Estimated by a model fitted to DFT

compound	symmetry	case	method	result
4H-SiC	-	complex of As substituting for C and S in place of one C atom	ML-HSE06	neutral complex dissociation energy -0.01 eV
monoclinic HfO2	-	substitutional K on the Hf sublattice next to a Cu atom at an interstitial site	ML-predicted HSE06	pair binding energy for a Fermi level at the conduction band's bottom 0.02 eV
alpha-quartz SiO2	-	magnesium atom occupying a silicon site next to a silicon vacancy	ML-predicted HSE06	binding energy for all-neutral constituents 3.58 eV
β-Si3N4	-	Sn substituting for Si with In substituting for Si as its nearest neighbour	ML-estimated HSE06	charge-neutral pair binding energy -0.02 eV
C	Fd-3m	S substituting for C paired with one Ni atom in an interstitial position at nearest-neighbour distance	ML-predicted HSE06	pair binding energy (S_C(0) + Ni_i(0) → S_C–Ni_i(0)) 2.37 eV
monoclinic ZrO2	P21/c	nearest-neighbour pair of a vacant O site and P occupying one Zr site	surrogate HSE06	binding energy of the complex formed via P_Zr(-3) + v_O(0) → P_Zr–v_O(-3) 1.44 eV
wurtzite GaN	-	Zr_Ga substitution paired with a N_i interstitial	ML-HSE06	binding energy for E_F pinned at the conduction band's bottom 1.51 eV
bixbyite In2O3	-	Mg on In's site next to Y on In's site	ML-estimated HSE06	binding energy (positive if they attract) (Mg_In(0) + Y_In(0) → Mg_In–Y_In(0)) 0.1 eV